crystal, space group, system, theory, remark, result
"Al–Ge–Se–S glass (6 at.% Al, 20 at.% Ge, 58 at.% Se and 16 at.% S)", -, -, an ML model of a learned potential, -, density ρ 3.6 g/cm3
germanium(II) sulfide, Pnma, F atom occupying a S lattice site, "an ML model of the study of a defect (r2SCAN+rVV10, against HSE06's band edges)", further charges may be stable, defect formation energy at mid-gap under the most favorable growth conditions 1.3 eV
Ag₂Al₂Te₃S, C2, -, ML-r2SCAN+rVV10, -, formation enthalpy -0.5 eV atom⁻¹
Cu(HTeO₃)₂, P2₁/c, -, ML-r2SCAN meta-GGA, -, CBM effective mass 17 m₀
Ge₇PbSe₁₆, P4̄3m, -, ML-r2SCAN+rVV10, -, "lattice contribution to the thermal conductivity at 300 K (directional average, single isotope per element, r2SCAN + BTE) 0.7 W/m·K"
Rb₁₁Y₃XeF₂₄, Cmcm, (100) face, ML-r2SCAN meta-GGA, -, VBM depth below vacuum 5.0 eV
OB₆C, Amm2, "(120) face, from the bulk band edges", ML-r2SCAN meta-GGA, -, VBM depth below vacuum 5.9 eV
PbSn₂GeTe₄, Pm, -, ML-r2SCAN+rVV10, -, "lattice contribution to the thermal conductivity at 300 K (directional average, single isotope per element, r2SCAN + BTE) 1.0 W/m·K"
Y₂Pt₃AuGe₄, P321, -, ML-r2SCAN meta-GGA, -, ħω_p 4.2 eV
VSe₂/ML GeS junction, -, -, ML-r2SCAN+rVV10 with HSE06 band edges, this method failed a lab check, Schottky barrier Φn 1.9 eV
GeSiSnZnOx glass (Ge:Si:Sn:Zn = 42:21:19:18), -, -, ML-r2SCAN+rVV10, a learned potential made the glass, ΔE_form -1.9 eV atom⁻¹
amorphous Sr39Sb34Al27 oxide, -, -, ML-HSE06 hybrid DFT, a learned potential made the glass, estimated Eg including tail states 4.3 eV
monolayer WSe2 on CuZn(110), -, -, ML-r2SCAN+rVV10 with HSE06 band edges, this method failed a lab check, Schottky barrier Φn 0.7 eV
SrHgSn₂P₂, P3̄m1, -, ML-r2SCAN+rVV10, -, bulk modulus B 37 GPa
InBi on In2AsP(110), -, -, ML-r2SCAN meta-GGA, -, areal energy density of the interface 0.4 J/m2
Ti4CN3, Pm-3m, -, ML-r2SCAN meta-GGA, without LO-TO splitting, highest Γ-point phonon frequency 637 1/cm
"InGaAs (In fraction 0.25)/InAs heterojunction, pseudomorphic on GaAs(001)", -, -, ML-HSE06+SOC, this method failed a lab check, valence band discontinuity ΔEv (positive if higher in the first layer) -0.2 eV
"Hf₅Si₃/Si(100) stack, with P segregation", -, -, ML-r2SCAN with HSE06 band edges, this method failed a lab check, Schottky barrier Φn 0.3 eV
NaF(001) with a CuZn(110) overlayer, -, -, ML-r2SCAN+rVV10 with HSE06 band edges, -, Schottky barrier Φn 4.1 eV
ScFe6Ge6, Cmcm, (111) surface, ML-r2SCAN meta-GGA, -, r²SCAN adsorption energy of O -0.8 eV
"largely disordered ScSr on top of Al₂O₃, with 2 interfacial O atoms per nm²", -, -, ML-r2SCAN meta-GGA, a learned potential made the glass; this method failed a lab check, effective work function of the metal on the dielectric 3.1 eV
Ba₆SrZr(BO₃)₆, R3̄, vanadium atom occupying a Zr lattice site, ML-HSE06 hybrid DFT, further charges may be stable, transition level ε(+1/0) measured from the VBM 1.3 eV
OsSi₂P₄, P4₁22, temperature: 300, ML-r2SCAN+rVV10, -, "lattice contribution to the thermal conductivity at 300 K (directional average, single isotope per element, r2SCAN + BTE) 34 W/m·K"
Ti/6H-SiC(0001) stack, -, -, ML-r2SCAN with HSE06 band edges, this method failed a lab check, Schottky barrier Φn 0.9 eV
PdCoO₂/6H-SiC(0001) stack, -, -, ML-r2SCAN meta-GGA, -, areal energy density of the interface -3.8 J/m2
boron in aluminum at 800 K, -, -, ML-r2SCAN meta-GGA, -, free energy of grain boundary segregation -0.8 eV
K₂SrAlSn₄, Cc, (010) face, ML-r2SCAN+rVV10, -, vacuum work function 3.0 eV
BaAc₄NiS₄, Pmmn, -, ML-DFT (PBEsol), -, ρ(300 K) 64 uOhm cm
Ba₃Te₂O₉, P6₃/mmc, N atom occupying an O lattice site, ML-HSE06 hybrid DFT, further charges may be stable, transition level ε(+1/0) measured from the VBM 0.9 eV
barium tellurite, P3, -, ML-HSE06 hybrid DFT, -, estimated band-gap energy 4.4 eV
VPt3 on GaSb(001), -, -, ML-r2SCAN meta-GGA, -, areal energy density of the interface 0.2 J/m2
Mg₆In₄Ni₂Ag₃Sn₂, F4̄3m, -, ML-r2SCAN meta-GGA, -, bulk modulus B 69 GPa